amorphous 55ZnO-23ZrO2-13HfO2-9SiO2 (mol%) by ML-r2SCAN+rVV10 (remark: a learned potential made the glass) → E-modulus 108 GPa
a-B36Co41P23 by ML-r2SCAN (remark: a learned potential made the glass; the modulus is about 15% above a fully relaxed glass's) → E-modulus 185 GPa
a-Sb74S22Te4 by ML-r2SCAN+rVV10 (remark: a learned potential made the glass) → E-modulus 28 GPa
amorphous Si82Ca18 oxynitride with 32% N by ML-r2SCAN+rVV10 (remark: a learned potential made the glass) → E-modulus 107 GPa
Co66Hf17Ti8W9 metallic glass by ML-r2SCAN (remark: a learned potential made the glass; the modulus is about 15% above a fully relaxed glass's) → E-modulus 145 GPa
amorphous 50ZnO-32.7GeO2-15.3WO3-2Ga2O3 (mol%) by ML-r2SCAN+rVV10 (remark: a learned potential made the glass) → E-modulus 69 GPa
amorphous 54Ta2O5-41.3TiO2-4.8Nb2O5 (mol%) by ML-r2SCAN+rVV10 (remark: a learned potential made the glass) → E-modulus 95 GPa
amorphous 22.6Al2O3-41.1HfO2-14.4Ta2O5-21.9TiO2 (mol%) by ML-r2SCAN+rVV10 (remark: a learned potential made the glass) → E-modulus 132 GPa
Ge26Ga31Sn43 metallic glass by ML-r2SCAN+rVV10 (remark: a learned potential made the glass) → E-modulus 60 GPa
a-Si64N31H5 (2.475 g/cc) by ML-r2SCAN+rVV10 (remark: a learned potential made the glass) → E-modulus 146 GPa
amorphous Sb54Ge31Te15 oxide by ML-r2SCAN+rVV10 (remark: a learned potential made the glass) → E-modulus 64 GPa
amorphous As21Se74Te5 by ML-r2SCAN+rVV10 (remark: a learned potential made the glass) → E-modulus 13 GPa
amorphous 82MgO-18HfO2 (mol%) by ML-r2SCAN+rVV10 (remark: a learned potential made the glass) → E-modulus 132 GPa
amorphous B42Si38Ge20 oxynitride with 47% N by ML-r2SCAN+rVV10 (remark: a learned potential made the glass) → E-modulus 99 GPa
a-Ge48C13H39 (1.855 g/cc) by ML-r2SCAN+rVV10 (remark: a learned potential made the glass) → E-modulus 62 GPa
amorphous 56.8SiO2-37.9MgO-5.3Al2O3 (mol%) by ML-r2SCAN+rVV10 (remark: a learned potential made the glass) → E-modulus 91 GPa
Fe39Cr36B25 metallic glass by ML-r2SCAN (remark: a learned potential made the glass; the modulus is about 15% above a fully relaxed glass's) → E-modulus 179 GPa
a-Ge21Sn16Te50Se13 by ML-r2SCAN+rVV10 (remark: a learned potential made the glass) → E-modulus 24 GPa
amorphous 31.8In2O3-30Ta2O5-20B2O3-18.2SiO2 (mol%) by ML-r2SCAN+rVV10 (remark: a learned potential made the glass) → E-modulus 85 GPa
a-Cu71Fe20N9 by ML-r2SCAN (remark: a learned potential made the glass; the modulus is about 15% above a fully relaxed glass's) → E-modulus 91 GPa
Co54Fe29B12Zr5 metallic glass by ML-r2SCAN (remark: a learned potential made the glass; the modulus is about 15% above a fully relaxed glass's) → E-modulus 159 GPa
amorphous B45Hf32Al23 oxynitride with 38% N by ML-r2SCAN+rVV10 (remark: a learned potential made the glass) → E-modulus 127 GPa
amorphous 82.4SiO2-11.8Y2O3-5.9B2O3 (mol%) by ML-r2SCAN+rVV10 (remark: a learned potential made the glass) → E-modulus 67 GPa
amorphous 94.7TiO2-5.3La2O3 (mol%) by ML-r2SCAN+rVV10 (remark: a learned potential made the glass) → E-modulus 119 GPa